Surrogate-model predictions

{"compound": "monoclinic hafnium dioxide", "space_group": "P21/c", "system": "Ca_Hf-N_i pair", "method": "ML-predicted HSE", "E_bind for Ca_Hf[2-] + N_i[3-] ⇌ (Ca_Hf–N_i)[5-] (positive means attraction) [eV]": -0.92}
{"compound": "diamond cubic silicon", "space_group": "Fd-3m", "system": "B_Si-Pd_Si pair", "method": "ML-estimated HSE", "E_bind for Fermi energy at the valence band edge (positive means attraction) [eV]": 0.71}
{"compound": "bixbyite indium sesquioxide", "system": "Hf_In-La_In pair", "method": "estimated HSE", "E_bind for Fermi energy at the conduction band edge (positive means attraction) [eV]": 0.12}
{"compound": "alpha-Al2O3", "space_group": "R-3c", "system": "Cl on O's site next to Si on O's site", "method": "surrogate HSE", "E_bind for Cl_O[+] + Si_O[4+] ⇌ (Cl_O–Si_O)[5+] (positive means attraction) [eV]": -0.78}